Surrogate-model predictions

wurtzite GaN [P6₃mc, no. 186], Cr–Cl complex (Crᵢ–Clᵢ)
functional: ML-estimated DFT-HSE06
pairing energy (positive means attraction) for neutral pair from neutral constituents: 1.46 eV